# Surrogate-model predictions for possibly hypothetical materials

ML-HSE06 + SOC run on In0.5Ga0.5As0.5P0.5/Al0.9375Ga0.0625P heterojunction, (001) orientation, at the in-plane lattice constant of InP (remark: this method failed a lab check) finished: CBO (Al0.9375Ga0.0625P relative to In0.5Ga0.5As0.5P0.5) = 0.03 eV
ML-HSE06 run on Ta2V3Sb3O20 in C2/m finished: optical permittivity ε_opt = 3.81
ML-r2SCAN with HSE06 band edges run on orthorhombic SrS2O5 in Pbcn, no. 60, interstitial Li (remark: further charges may be stable) finished: trap level Et − Ev (+1/0) = 3.54 eV
ML-r2SCAN with HSE06 band edges run on monoclinic C3H6CdO6 in C2/c, no. 15, Co atom occupying a C lattice site (remark: further charges may be stable) finished: acceptor ionization energy (0/-1) = 3.13 eV